Estimates for ideal, clean interfaces

compound, functional, remark, work of separation [J/m²]
R-3m PdCoO2(01-12) on Pnnm OsAs2(010), ML-r2SCAN+rVV10, this method failed a lab check: work of separation, 1.54
I4/mcm CoSn2(110) on C2/m In2Ge2O7(010), ML-r2SCAN+rVV10, this method failed a lab check: work of separation, 1.42
I4/mmm SrGa4(101) on R-3m PtCoO2(01-12), ML-r2SCAN+rVV10, -, 2.13
Al(001) on Si3N4(0001) (α-silicon nitride structure), ML-r2SCAN+rVV10, this method failed its lab check, 2.03
Pm-3n Nb3Sn(110) on Fd-3m LaRu2(110), ML-r2SCAN+rVV10, -, 5.62
Im-3m Mo(111) on P6_3/mcm Hf5Si3(0001), ML-r2SCAN+rVV10, -, 5.27
Fm-3m Co2FeAl(111) on P4/nmm InBi(001), ML-r2SCAN+rVV10, -, 2.26
Pm-3m NbRh3(110) on Fd-3m SrPd2(111), ML-r2SCAN+rVV10, -, 2.62
P4/mbm YB4(001) on I4/mmm TaNi2(001), ML-r2SCAN+rVV10, -, 3.99
F-43m BeTe(111)B on Fm-3m SrF2(111), ML-r2SCAN+rVV10, -, 0.69
In(101) on CdF2(111) (fluorite structure), ML-r2SCAN+rVV10, this method failed a lab check: a work of adhesion's change between two substrates, 0.57
P6_3/mmc Ho(0001) on Fm-3m Al(110), ML-r2SCAN+rVV10, -, 2.79